formula  symmetry  method  Im(ε) at 633 nm
rhombohedral AgZnPb2  R-3m  ML-DFT (r2SCAN)  21